Q: What does ML-r2SCANh give for CaBeS2 (space group P-4m2) (remark: without LO-TO splitting)?
A: The top zone-centre optical mode is 541 cm-1.

Task: estimate the ML-r2SCAN+rVV10 result for the (001) surface plane of monoclinic Ce₂Cs₃ScTe₆ (space group C2/m) (from the bulk band edges).
Answer: ionization energy 1.78 eV

Q: What does ML-HSE06 hybrid DFT give for CaTe (space group P42/mnm)?
A: The electronic contribution to the dielectric constant is 4.63.

Task: estimate the ML-r2SCAN+rVV10 with HSE06 band edges result for Fm-3m Rh(110) on Pca21 CoAsS(010), fit 3 (remark: this method failed a lab check).
Answer: E_c − E_F at the interface 0.78 eV